1. Ge2 Li2 O6 Zn1 [P3₂21, #154]: ML-r2SCAN hole mass 5.1 m_e
2. bilayer NbCoSe4: ML-r2SCAN+rVV10 (remark: this method failed a lab check) work of separation 0.357 J/m²
3. Ba-Pb compound Ba₂Pb [P-62m, #189]: ML-HSE06 estimated band gap 0.00 eV
4. Ge16H16Cl2Br2O3 [P-1]: ML-HSE06 estimated band gap 2.60 eV
5. Pr3 Sb1 Te2 [C2/m, #12]: ML-r2SCAN+rVV10 plasma frequency 4.18 eV
6. Er(IO₃)₃·2H₂O [P-1, #2]: ML-r2SCAN+rVV10 hole mass 5.8 m_e
7. Ba7Ni16 [I-42m]: ML-r2SCAN resistivity at 300 K 111 μΩ cm
8. Ge1 Se3 Y4 [Cmmm, #65]: ML-r2SCAN energy of formation -1.89 eV per atom
9. junction between β-Al₀.₇₅In₀.₅Ga₀.₇₅O₃ and β-Al₀.₇₅Ga₁.₂₅O₃ on β-AlGaO₃(010): an ML model of a dielectric-dependent hybrid + SOC (remark: this method failed a lab check) hole barrier from the first layer into the second 0.10 eV
10. calcium platinum oxide (Ca₄PtO₆) [R-3c, #167], interstitial Ca (Caᵢ) diffusion, ion charge: 1, path: the easiest: ML-r2SCAN on a learned potential's paths migration barrier 0.46 eV
11. Ba2 Mg1 O8 Si2 Sr1 [P-3m1, #164]: ML-r2SCAN mean electron mass 0.48 electron masses
12. Ga1 Po1 [P6₃/mmc, #194]: an ML model of an optimally tuned hybrid with spin-orbit coupling estimated band gap 0.49 eV
13. radium iridium oxide (RaIrO₃) [Pnma, #62]: ML-r2SCAN bulk modulus 90 GPa
14. sodium silver magnesium fluoride (NaAgMgF₄) [R3c, #161]: ML-r2SCAN hole mass 11.0 m_e
15. Ba2Bi2O7 [Imma], Bi on Ba's site: ML-r2SCAN with HSE06 band edges (remark: further charges may be stable) transition level above valence band (+1/0) 1.43 eV
16. (331)-oriented Fr1 H15 O8 surface [F-43m, #216]: ML-r2SCAN surface energy 0.20 J/m²
17. NdGeBO5 [P-1]: ML-r2SCAN (remark: without LO-TO splitting) top optical phonon 1071 cm⁻¹
18. perovskite CaSnO₃ (010) on top of Ba₂ZnN₂ (001): ML-r2SCAN+rVV10 (remark: this method failed a lab check) work of separation 2.90 J/m²
19. junction between GaN and In₀.₂₅Al₀.₁₂₅Ga₀.₆₂₅N on ZnO(0001): ML-HSE06 + SOC (remark: this method failed a lab check) hole barrier from the first layer into the second -0.11 eV
20. cadmium bromide (CdBr₂) [P-3m1, #164], temperature: 300: ML-r2SCAN+rVV10 mean lattice thermal conductivity with one isotope of each element at 300 K by the Boltzmann equation in r2SCAN 1.81 W/(m K)
21. strontium tungsten oxide (Sr₃W₂O₉) [R-3c, #167]: ML-r2SCAN static permittivity 18.3
22. scandium titanium iron antimonide (Sc₅Ti₅Fe₂Sb₆) [Fmmm, #69], (001) surface plane: ML-r2SCAN work function 3.20 eV
23. Y-W-Re compound Y₃WRe₄ [P4/mmm, #123]: ML-r2SCAN bulk modulus 151 GPa
24. N1 P3 Sc8 Se3 [R-3m, #166]: ML-r2SCAN bulk modulus 94 GPa